Predictions of a model fitted to DFT for possibly hypothetical materials (not calculations)

formula	symmetry	functional	mean sound speed [km/s]
La₂Te₃ (lanthanum telluride)	Fddd	ML-r²SCAN+rVV10	1.87
Mn₂Ga₉Zn intermetallic	P4/mmm	ML-r2SCAN	2.30
KMoO₂(VO₄)	P2₁/c	ML-r2SCAN	2.64
La2CoPdMg	P4/mmm	ML-r2SCAN	2.03
HfMg₆FeCu₂Rh₆	P4/mmm	ML-r2SCAN	3.23
Hf2Ta6NbV3C6S6	P-4m2	ML-r2SCAN	3.67
Sn₂Pt₃Si (tin platinum silicide)	R3m	ML-r2SCAN	2.08
CaPd₂Fe₂ intermetallic	I4/mmm	ML-r2SCAN	2.49
YBi(PO₄)₂	I4̄m2	ML-r2SCAN	3.57
Ni₃Zn intermetallic	R3̄c	ML-r2SCAN	3.32
Yb2Ni5Ir2Ru	P63mc	ML-r2SCAN	2.60
LaHgGa intermetallic	P6̄m2	ML-r2SCAN	2.30
CeGaO4Br	Pc	ML-r²SCAN+U	2.88
Ti₂ZnN (titanium zinc nitride)	Cmcm	ML-r2SCAN	4.80
Mg4RuPd	P4/mmm	ML-r2SCAN	3.42
ZrOsO₄ (zirconium osmium oxide)	P1̄	ML-r2SCAN	3.73
Y₅Rh₂O₁₂ (yttrium rhodium oxide)	Pmn2₁	ML-r²SCAN+U	3.91
C₈H₁₀Hg₂N₄O₁₀S	P1̄	ML-r²SCAN+rVV10	1.78
La4IrTe2S	P2/m	ML-r²SCAN+rVV10	2.28
NiCu₆Sn intermetallic	Pmma	ML-r2SCAN	2.58
Mg₂Ga₃Co₅Ni₅ intermetallic	C2/m	ML-r2SCAN	3.31
TiZnCdInS5	Aea2	ML-r2SCAN	2.64
Sc₂Ir₂Se₃S₃	P2₁/m	ML-r2SCAN	2.55
Dy₃Y₉Mg₂Si₁₀ (dysprosium yttrium magnesium silicide)	Cmmm	ML-r2SCAN	3.73